Properties predicted by machine learning for possibly hypothetical materials (not calculations).

When BaAl2Te4 (Cccm) is calculated with ML-r2SCAN+rVV10, the vibrational free energy (600 K) is -204 meV/atom.
When HfV3Zn12Co2Ni (P-1, #2) is calculated with ML-r2SCAN, the hydrostatic bulk modulus is 120 GPa.
We ran ML-r2SCAN+rVV10 on amorphous aluminum-tellurium-selenium-sulfur (13 at.% Al, 57 at.% Te, 10 at.% Se and 20 at.% S) (remark: a learned potential made the glass) and found that its mean coordination is 2.6.
We ran ML-r2SCAN on Ti2TaPt3 (P4/mmm) and found that its sunlight absorbed by an opaque piece is 38.1 %.